Estimated by a model fitted to DFT

## ErMg(111)/bcc W(111) interface
estimated r2SCAN+rVV10 results
ideal work of separation: 3.76 J/m2

## Pm-3m HoHg(110) on Cc Cu2SiS3(010)
estimated r2SCAN+rVV10 results
remark: this method failed a lab check: work of separation
ideal work of separation: 2.01 J/m2

## Zr<sub>3</sub>GeO<sub>8</sub>(001)/NiTiO<sub>3</sub>(10-11) interface
estimated r2SCAN+rVV10 results
ideal work of separation: 1.48 J/m2

## Pnma BaI2(100) on Pca21 CoAsS(010)
estimated r2SCAN+rVV10 results
ideal work of separation: 0.57 J/m2

## CoSi(110)/perovskite CaSnO<sub>3</sub>(100) interface
estimated r2SCAN+rVV10 results
remark: this method failed a lab check: work of separation
ideal work of separation: 1.91 J/m2

## Mg(0001) on Al2O3(0001) (corundum structure)
estimated r2SCAN+rVV10 results
remark: this method failed a lab check: a work of adhesion's change between two substrates
ideal work of separation: 1.02 J/m2

## Sm(0001)/Pm(0001) interface
estimated r2SCAN+rVV10 results
ideal work of separation: 2.12 J/m2

## PrCd(110)/YSi(010) interface
estimated r2SCAN+rVV10 results
ideal work of separation: 1.55 J/m2

## TiTc(100)/Mn<sub>3</sub>Ga(001) interface
estimated r2SCAN+rVV10 results
ideal work of separation: 4.37 J/m2

## NbTe<sub>2</sub>(10-1)/ZrS(001) interface
estimated r2SCAN+rVV10 results
ideal work of separation: 0.56 J/m2

## Fd-3m YIr2(110) on Pm-3m K3OI(110)
estimated r2SCAN+rVV10 results
remark: this method failed a lab check: work of separation
ideal work of separation: 1.4 J/m2

## hexagonal La(0001)/cubic PbTiO<sub>3</sub>(100) interface
estimated r2SCAN+rVV10 results
remark: this method failed a lab check: work of separation
ideal work of separation: 2.83 J/m2